Rough figures, taken from calculations and perturbed at random.

For a system consisting of Ir Σ11(113) GB + Si (interstitial, site 1), the approximate r2SCAN segregation energy per defect is -1.18 eV.
Within the approximate r²SCAN (Ansatz, on a learned potential's structure, mesh ang: 32) approximation, the segregation energy per defect for a Σ3(111) boundary in molybdenum containing an interstitial sulfur impurity at site 2 takes the value -1.93 eV.
Note that the approximate r²SCAN (Ansatz, on a learned potential's structure, mesh ang: 24, spin orbit: True) segregation energy per defect for a Σ13(320) grain boundary in Ir with Cl for its roomy atom is about -3.2 eV.
For the segregation energy per defect of the Ru(10-13) GB with S_Ru at the compressed site, approximate LDA (Quantum ESPRESSO, on a learned potential's structure, mesh ang: 32) yields about -0.90 eV.
In this work, the segregation energy per defect for a Σ3(112) grain boundary in W with Si for its tight atom, in a 2-fold cell at the approximate r2SCAN level is -0.44 eV.
The entry for the O-doped Mo Σ17(530) grain boundary (interstitial site 1) records the approximate r2SCAN segregation energy per defect as about -2.06 eV.
With exchange and correlation described by approximate r²SCAN (Ansatz, relaxing), the segregation energy per defect for a Σ19(331) grain boundary in Cu with S for its roomy atom, in a 2-fold cell is about -0.8 eV.
System: the B-doped Co Σ9(221) grain boundary (interstitial site 1); functional: approximate r2SCAN; segregation energy per defect: about -1.39 eV.
Question: For the second variant of the Σ19(116) boundary in molybdenum with the atom at the large-volume site removed from a 2-fold cell, what is the segregation energy per defect in approximate r2SCAN? Answer: -0.85 eV.
